These notes report only estimates from a machine-learned model of what the named methods would give, not calculations or measurements. Some random noise has been added.

The pairwise binding energy obtained with estimated HSE06 for Mo on the Si sublattice and B substituting for Si on neighbouring sites in silicon (remark: all defects neutral) is 0.5 eV.
Density functional theory with estimated HSE06 puts the defect binding energy (pair and separate parts all uncharged, positive means bound) for the nearest-neighbour pair of interstitial Zr and a single Ti interstitial in Ge at 1.82 eV.
Density functional theory with estimated HSE06 puts the interstitial trapping energy for a vacancy whose nearest neighbours include one Be in silicon with an interstitial Ni atom attached (remark: all defects neutral) at 2.96 eV.
Within estimated HSE06, the full dissociation energy (cost of separating the cluster into a vacancy and individual dopants, all neutral) for the P3V cluster in silicon comes to 5.15 eV.
For the nearest-neighbour configuration of substitutional N on the Si site and a single Ti atom replacing Si in Si, the binding energy (energy released when two neutral defects form a neutral pair) expected from estimated HSE06 is 2.6 eV.
For one Au atom in place of a host Si atom with the Pd_Si substitutional defect as its nearest neighbour in SiGe (remark: all defects neutral), we find the estimated HSE06 defect-pair binding energy to be 0.56 eV.
Note on the Pt_i defect attached to a dopant-vacancy complex of composition Te4V in germanium: incremental binding energy (separate cluster and interstitial minus the combined complex, all neutral) with estimated HSE06 is 0.7 eV.
As for the nearest-neighbour configuration of a single Al interstitial and F on a host lattice site in silicon, the neutral-pair binding energy with estimated HSE06 comes out at about 4.33 eV.
Property: association energy (energy released on pairing, with all species neutral); system: the first-neighbour pair formed by Ta substituting for Si and an interstitial H atom in silicon; estimated HSE06 value: about 1.4 eV.
For a system consisting of Al on the Ge sublattice with substitutional S on the Ge site as its nearest neighbour in SiGe, ordered as zinc blende (the real alloy is random), the estimated HSE06 binding energy (neutral pair relative to its separate neutral parts, positive if bound) is 1.5 eV.
Question: For Si containing a single Ga atom replacing Si and one vanadium atom in place of a host Si atom as nearest neighbours, what is the pair dissociation energy (energy needed to split the neutral pair into isolated neutral defects) in estimated HSE06? Answer: 1.14 eV.
